MgGa₂SiN₄ in I-42m, Zn replacing Ga (Zn_Ga) / ML-HSE (remark: further charges may be stable) / ε(+/0) − E_v 0.1 eV
CaSc2O4 in Imma, F on O's site / ML-DD-RSH-CAM (remark: further charges may be stable) / ε(+/0) − E_v 6.2 eV